## (100)-oriented Sc6Sn2O surface [P21/c, no. 14]
ML-r2SCAN+rVV10 results
E_vac − E_F: 3.11 eV

## WRh3/ZnO(10-10) contact
ML-r2SCAN with HSE06 band edges results
remark: this method failed a lab check
n-type SBH: 0.14 eV

## Ca6N3BrF2 [P-3m1, no. 164]
ML-DFT (r2SCAN) results
optical dielectric constant calculated with r2SCAN: 4.23

## film of Zr(0001) on In2O3(0001) (corundum type)
ML-r2SCAN+rVV10 with HSE06 band edges results
n-type SBH: -0.65 eV

## amorphous Ta51Ni49 oxide
ML-r2SCAN+rVV10 results
remark: a learned potential made the glass
elastic modulus: 100 GPa

## amorphous Si71Ge17B12 oxynitride with 95% N
ML-r2SCAN+rVV10 results
remark: a learned potential made the glass
formation energy relative to the pure elements: -0.99 eV per atom

## ZnInSiAs3 [Cm, no. 8]
ML-r2SCAN+rVV10 results
remark: without LO-TO splitting
ω_max(Γ): 407 1/cm

## Tl(10-10)/1L BiOBr junction
ML-r2SCAN+rVV10 results
work of adhesion W_adh for rigid separation: 0.31 J m-2